Estimates, from a fitted model

compound | ML-estimated bulk modulus [GPa]
Eu₅S₈ is 80
Al2.01SiO4.43F1.8Br0.2 (Pnma) is 166
LiAl₁₂ (P6/mmm, #191) is 68
BaPtCl₆ is 23.3
Ni(As₂Ir₃)₂ is 228
MgFeCl₅ is 20.1
K₂SI₆ is 14.0
Al₁.₀₀₂Fe₀.₀₀₃H₀.₉₇Cl₀.₀₃O₂ is 123
B₀.₂V₀.₈ is 213
GdClO4 is 56
NaSrMg₂F₇ is 71
GaVO₄ is 111
KNaSrFeF₆ is 57
P3H3Pb2C2SO5 is 33.8
Mo₀.₂W₀.₈ is 305
IrN₃O₉ is 15.6
AlPPd is 128
Li₁.₈₈₄Ni₀.₀₃₆₅Co₀.₀₀₁₉O is 75
Cr(HO)₂ is 57
Gd₂Zr₂P₃V₃O₁₀ is 137
AlPt3Se4 is 96
ZnW₂ is 233
Sr₂CeSbO₆ is 130
Sr₃GeSe₃O₁₄ is 67